## Co3Pt2Sc (11-23) surface in P-31c
ML-r2SCAN meta-GGA results
surface energy σ: 1.85 J m-2